- A15 tungsten, dilute-limit Au incorporation: ML-DFT-r2SCAN dissolution energy from the elemental solute 1.41 eV
- Si$_{0.65625}$Ge$_{0.21875}$Sn$_{0.125}$/Al$_{x}$Ga$_{1-x}$As (x = 0.3125), pseudomorphic on Si$_{0.25}$Ge$_{0.75}$(001): ML-HSE06 + spin-orbit coupling (remark: this method failed a lab check) ΔE$_{v}$ (Si$_{0.65625}$Ge$_{0.21875}$Sn$_{0.125}$ relative to Al$_{0.3125}$Ga$_{0.6875}$As) 0.38 eV
- FePt9Bi2 in P4/mmm: ML-DFT-r2SCAN predicted E$_{gap}$ 0.00 eV
- amorphous Sb$_{0.21}$B$_{0.53}$S$_{0.26}$: ML-r2SCAN+rVV10 (remark: a learned potential made the glass) Young modulus 71 GPa
- orthorhombic MnPd(130) surface in Cmmm, orthorhombic: ML-DFT-r2SCAN E$_{vac}$ − E$_{F}$ 4.23 eV
- monoclinic Mg$_{3}$ZrScAl$_{3}$Cu$_{4}$ in C2/m, monoclinic: ML-DFT-r2SCAN intrinsic resistivity at 300 K 26.0 μΩ cm
- Na2InSn in Cmcm: ML-r2SCAN+rVV10 bulk modulus 26.2 GPa
- WC-terminated ζ-Fe2N-structured W$_{2}$C(110) with a Ni(001) overlayer: ML-r2SCAN+rVV10 (remark: this method failed a lab check) ideal work of separation (W$_{sep}$) 4.61 J m⁻²
- BaSc11 in P6/mmm: ML-DFT-r2SCAN unscreened plasma frequency 1.63 eV
- tetragonal Ni$_{3}$P(101) covered by cubic NaF(100): ML-r2SCAN+rVV10 (remark: this method failed a lab check) separation work 0.62 J m⁻²
- monoclinic Mg$_{3}$P$_{2}$Ge$_{3}$O$_{12}$ in P2$_{1}$, monoclinic: ML-r2SCAN+U and HSE06 static dielectric constant 7.7
- triclinic Na$_{3}$NbCrPSe$_{8}$ in P$\bar{1}$, triclinic: ML-r2SCAN, without spin-orbit coupling, over all directions effective mass of electrons 2.22 m_e